{"formula": "TiNi on ZnSe(110)", "xc": "ML-r2SCAN with HSE06 band edges", "remark": "this method failed a lab check", "n-SBH [eV]": 0.58}
{"formula": "Ca1 Cd1 I1 Sb1", "sg": "R3̄m", "xc": "ML-r2SCAN+rVV10", "electron effective mass m* [m_e]": 0.199}
{"formula": "C14H17Cl3CuN2O2", "sg": "P-1", "xc": "ML-r2SCAN+rVV10", "electron effective mass m* [m_e]": 22.0}
{"formula": "Ca1 F2 O6 S2", "sg": "P1̄", "xc": "ML-r2SCAN+rVV10 and HSE06", "static dielectric constant ε0": 4.30}
{"formula": "Ag1 F6 Rb2 Sc1", "sg": "Fm3̄m", "xc": "ML-r2SCAN", "remark": "without LO-TO splitting", "highest optical phonon frequency at Γ [cm^-1]": 551}
{"formula": "Au1 Ba2 In7", "sg": "P4mm", "xc": "ML-r2SCAN", "bulk modulus B0 [GPa]": 45.2}
{"formula": "trigonal zirconium diselenide (0001) deposited on rhombohedral copper aluminum oxide (112̄0)", "xc": "ML-r2SCAN+rVV10 with HSE06 band edges", "valence band offset Ev(ZrSe₂) − Ev(CuAlO₂) [eV]": 0.17}
{"formula": "glassy HfO₂-TiO₂-Lu₂O₃ (molar ratio 53.1:33.9:13)", "xc": "ML-r2SCAN", "remark": "a learned potential made the glass", "static dielectric constant": 20.3}
{"formula": "Be2 Hg2 Ni1 O10 V2", "sg": "P1̄", "case": "neutral vacant Ni site (Va_Ni), Ni-rich limit", "xc": "ML-r2SCAN", "energy of formation [eV]": 4.92}
{"formula": "Ba1 La1 O2(101̄1)", "sg": "P3̄m1", "xc": "ML-RPBE", "RPBE-calculated oxygen adsorption energy ΔE_O* [eV]": -1.90}
{"formula": "Au2 In3 Ti3", "sg": "P6̄2m", "xc": "ML-r2SCAN", "estimated band gap Eg [eV]": 0.00}
{"formula": "As6 Bi2 Ir1 Pd7(113)", "sg": "P4mm", "xc": "ML-BEEF-vdW, on RPBE's structures", "energy of adsorption Ead of hydrogen at the BEEF-vdW level [eV]": -0.11}